1. Bi2Te2S (R-3m, #166): ML-r2SCAN+rVV10 (remark: without LO-TO splitting) maximum zone-center phonon frequency (no LO-TO splitting) 201 1/cm
2. amorphous Ti28.5La9.5O43.4N18.6: ML-r2SCAN+rVV10 (remark: a learned potential made the glass) Young's modulus E 124 GPa
3. Mg2Ti4SiNiSb2Pd4 (I-42m, #121): ML-DFT (r2SCAN) electron effective mass m* 1.3 m₀
4. Ag(110)/As2Te2Se(0001) (R-3m) interface: ML-r2SCAN+rVV10 with HSE06 band edges (remark: this method failed a lab check) electron Schottky barrier -0.2 eV
5. C10H10F2N2O4 (P1): ML-hybrid DFT (HSE06) predicted band gap Eg 4.7 eV
6. Zr2N2Se (P6_3/mmc, #194), F_Se defect: ML-DD-RSH-CAM (remark: further charges may be stable) E(1+/0) - E_VBM 1.2 eV
7. Ca5Os4Au (P4/mmm, #123), Au–Os antisite pair, charge: 0: ML-DFT (r2SCAN) energy required to interchange two atoms on nearby lattice sites 0.4 eV
8. Ba2InAgTe2Se2 (Cm, #8), Mn_In defect, in the growth limit that most favours this defect: ML-r2SCAN with HSE06 band edges (remark: further charges may be stable) ΔHf (EF = E_VBM + Eg/2) 0.0 eV
9. sulfur in tungsten at 650 K: ML-DFT (r2SCAN) ΔG_seg at grain boundaries -2.9 eV
10. ThUO4 (P4/mmm, #123): ML-DFT (r2SCAN) isotropic average of the lattice thermal conductivity tensor at 300 K without isotopic disorder (phonon Boltzmann equation, r2SCAN meta-GGA) 11 W/(m K)
11. ScHfInAl (P4mm): ML-DFT (r2SCAN) K0 92 GPa
12. Co(0001)/NaTaO3(010) stack: ML-r2SCAN+rVV10 with HSE06 band edges electron Schottky barrier 0.4 eV
13. TiIr3B4 (P6_3/m, #176), (12-31) face: ML-RPBE oxygen adsorption energy calculated with the RPBE functional -1.1 eV
14. AuTeO3 (P-1, #2), (001) face, from the bulk band edges: ML-hybrid DFT (HSE06) ionization energy 6.1 eV
15. Sn (I41/amd), dilute Mg solute: ML-DFT (r2SCAN) E_sol relative to the pure solute element 0.0 eV
16. amorphous As22Sb15Se49Te14: an ML model of a learned potential mass per unit volume 4.8 g/cc
17. CuInSe2(110)/KLaTe2(10-11) stack: ML-r2SCAN+rVV10 with HSE06 band edges VBM of the film relative to the substrate 0.1 eV
18. HfP2O6 (P2_1, #4), (30-1) face: an ML model of the study of adsorption in HSE06 (starting from r2SCAN's structures) HSE06 ΔE_ads(H) 0.7 eV
19. Nb4AlC3(0001)/ScAlN2(010) [wurtzite (10-10)] interface: ML-r2SCAN+rVV10 with HSE06 band edges (remark: this method failed a lab check) electron Schottky barrier 1.6 eV
20. Ru5PtAl6 (Immm, #71): ML-DFT (r2SCAN) K0 221 GPa
21. Mg6FeGa2 (P-62m, #189), (11-20) face: ML-DFT (r2SCAN) electron work function 3.7 eV
22. crystalline WZrN2 on amorphous ZrO2: ML-DFT (r2SCAN) (remark: a learned potential made the glass) unrelaxed W_sep 1.7 J/m²
23. Ag2S2O5 (P2_1/c, #14): ML-r2SCAN+rVV10 mh* 2.4 m₀
24. a-Al0.8B0.2O1.5/SiGe interface: ML-r2SCAN with hybrid band edges (remark: a learned potential made the glass; this method failed a lab check) conduction band discontinuity (barrier for electrons) 2.4 eV